Calculated results with some random noise added

formula; symmetry; case; theory; remark; result
yttrium oxide fluoride (YOF); R3̄m; He hopping between interstitial positions, rhombohedral, q = 0; approximate r2SCAN; -; 2D migration barrier in the (0 0 1) plane 1.66 eV
zinc(II) sulfide (ZnS); F4̄3m; Cl hopping between interstitial positions, zinc-blende, q = +1; approximate r2SCAN; -; three-dimensional migration energy 0.57 eV
Si3N4; P63/m; Na migration by the interstitial mechanism, β-phase, charge +1; approximate r2SCAN; -; [0 0 1] migration barrier 0.16 eV
HfO2; P21/c; Au migration by the interstitial mechanism, monoclinic, charge -1; approximate HSE06; The r2SCAN search in 96 sites also met a path whose top is at only about 1.6 eV; 2D migration barrier in the (1 0 0) plane 2.39 eV
zinc telluride (ZnTe); F4̄3m; vanadium hopping between interstitial positions, zinc-blende, q = 0, unpaired electrons: 3; approximate r2SCAN; "The search reached its limit of time before it had tried every likely hop, so a lower path is likelier than usual; In r2SCAN, at the highest saddle, a mostly filled level lies 0.31 eV above the host's conduction edge, so with that method's gap the defect may not hold this charge there; If the spin changes on the way, to 5 unpaired electrons, the barrier in r2SCAN could be as low as 0.73 eV; If the spin changes on the way, to 5 unpaired electrons, the barrier in HSE06 could be as low as 0.82 eV"; three-dimensional migration energy 0.77 eV
ordered In₀.₅Ga₀.₅As; P4̄m2; W hopping between interstitial positions, ordered zinc-blende, q = +2, unpaired electrons: 2; approximate r2SCAN; "The search reached its limit of time before it had tried every likely hop, so a lower path is likelier than usual; If the spin changes on the way, to 4 unpaired electrons, the barrier in HSE06 could be as low as 0.90 eV"; 2D migration barrier in the (0 0 1) plane 0.99 eV
silicon dioxide (SiO₂); P3₂21; Mg hopping between interstitial positions, α-quartz, q = +2; approximate r2SCAN; -; [0 0 1] migration barrier 0.54 eV
germanium (Ge); Fd3̄m; Au hopping between interstitial positions, diamond-cubic, q = +1; approximate HSE06; -; three-dimensional migration energy 0.1 eV
gallium(III) nitride (GaN); P6₃mc; Pt hopping between interstitial positions, wurtzite, q = 0; approximate r2SCAN; -; 2D migration barrier in the (0 0 1) plane 1.39 eV
aluminium arsenide (AlAs); F4̄3m; Si hopping between interstitial positions, zinc-blende, q = +2; approximate r2SCAN; At the highest saddle the closed shell isn't the lowest electronic state; three-dimensional migration energy 1.46 eV
lanthanum aluminum oxide (LaAlO₃); R3̄c; vanadium hopping between interstitial positions, rhombohedral, q = +2, unpaired electrons: 3; approximate r2SCAN; -; [1 2 1̄] migration barrier 0.41 eV
lanthanum(III) oxide (La₂O₃); P3̄m1; Hf hopping between interstitial positions, hexagonal, q = +4; approximate HSE06; -; 2D migration barrier in the (0 0 1) plane 2.15 eV